Estimated by a model fitted to DFT

Compound; Theory; Remark; Ideal work of separation [J/m2]
P21/m Nb2Se3(10-1) on Pm-3m Ti3InN(110); ML-estimated r2SCAN+rVV10; -; 2.43
orthorhombic LiC(011) with an orthorhombic NiB(111) overlayer; ML-estimated r2SCAN+rVV10; this method failed a lab check: work of separation; 1.02
Be(0001)/pseudobrookite-structured Ta3N5(110) interface; ML-estimated r2SCAN+rVV10; this method failed its lab check; 1.56
Ce(001)/α-MoB-structured WB(110) interface; ML-estimated r2SCAN+rVV10; this method has passed no lab check, and failed one on pairs that react; 3.38
Pnma P2O5(100) on Fm-3m CdO(100); ML-estimated r2SCAN+rVV10; -; 0.28
Pm-3m PrCd(100) on Pm-3m KZnF3(100); ML-estimated r2SCAN+rVV10; this method failed a lab check: work of separation; 2.46
cubic LaZn(110) with a cubic TaN(100) overlayer; ML-estimated r2SCAN+rVV10; -; 2.18
orthorhombic Ta3N5(001) with a hexagonal V2AlC(0001) overlayer; ML-estimated r2SCAN+rVV10; this method failed a lab check: work of separation; 4.12
cubic V(100) with a hexagonal Pt2Ge(10-11) overlayer; ML-estimated r2SCAN+rVV10; -; 4.84
Fm-3m CaSe(100) on P4/nmm BaHI(001); ML-estimated r2SCAN+rVV10; -; 0.19
cubic AlAs(110) with a tetragonal CuInS2(101) overlayer; ML-estimated r2SCAN+rVV10; -; 0.93
orthorhombic AlGaN2(100) [wurtzite (11-20)] with a cubic VRh3(110) overlayer; ML-estimated r2SCAN+rVV10; this method failed a lab check: work of separation; 2.73
Sb(0001)/rock salt-structured HfC(001) interface; ML-estimated r2SCAN+rVV10; this method has passed no lab check, and failed one on pairs that react; 0.79
tetragonal TiSb2(112) with a rhombohedral Y2C(0001) overlayer; ML-estimated r2SCAN+rVV10; -; 2.43
cubic Ho2O3(100) with a cubic ErMg(100) overlayer; ML-estimated r2SCAN+rVV10; this method failed a lab check: work of separation; 2.62
tetragonal PdS(001) with a cubic HfPdSn(100) overlayer; ML-estimated r2SCAN+rVV10; -; 2.87
cubic RbCl(100) with a cubic Li(100) overlayer; ML-estimated r2SCAN+rVV10; this method failed a lab check: work of separation; 0.21
tetragonal NbAs(101) with a monoclinic Ni5Ge3(110) overlayer; ML-estimated r2SCAN+rVV10; -; 2.87
Pm-3m FeCo(110) on I4/mmm Na2HgO2(110); ML-estimated r2SCAN+rVV10; this method failed a lab check: work of separation; 2.39
cubic BaF2(110) with a hexagonal Sr(0001) overlayer; ML-estimated r2SCAN+rVV10; this method failed a lab check: work of separation; 0.4
Pbam Ru5Si3(110) on I4/mmm TiAl3(001); ML-estimated r2SCAN+rVV10; -; 4.74
Ca(111)/MnP-structured IrSi(011) interface; ML-estimated r2SCAN+rVV10; this method has passed no lab check, and failed one on pairs that react; 2.72
I4/mcm Co2B(101) on I4/mcm W5Si3(110); ML-estimated r2SCAN+rVV10; -; 4.99
Fm-3m Pt(111) on P63/mmc Ta3AlC2(0001); ML-estimated r2SCAN+rVV10; -; 5.78
orthorhombic CdP2(100) with an orthorhombic NaAlF4(010) overlayer; ML-estimated r2SCAN+rVV10; -; 0.28
R-3c GaF3(01-12) on P-31m SrSb2O6(10-11); ML-estimated r2SCAN+rVV10; -; 1.13
Al3Sc(111) on NaTaO3(120) (orthorhombic perovskite structure); ML-estimated r2SCAN+rVV10; this method failed a lab check: a work of adhesion's change between two substrates; 1.1
orthorhombic Ag2BaSnS4(010) with a hexagonal NbAu2(10-10) overlayer; ML-estimated r2SCAN+rVV10; this method failed a lab check: work of separation; 2.28
hexagonal Hf5Si3(0001) with a hexagonal NiSb(0001) overlayer; ML-estimated r2SCAN+rVV10; -; 4.1
Pm-3m ThRh3(111) on Cmce Ga(001); ML-estimated r2SCAN+rVV10; -; 3.27
cubic BaNbO3(100) with an orthorhombic CoGe2(110) overlayer; ML-estimated r2SCAN+rVV10; -; 2.11
tetragonal Ba2OTe(001) with a hexagonal Hf(0001) overlayer; ML-estimated r2SCAN+rVV10; this method failed a lab check: work of separation; 0.92